Surrogate-model predictions

Formula	Space group	Case	Method	Remark	(+4/+3) level measured from the valence band maximum [eV]
monoclinic HfO2	P21/c	substitutional Mo on the Hf sublattice paired with a Cr interstitial	ML-HSE06	shallow levels aren't counted	2.05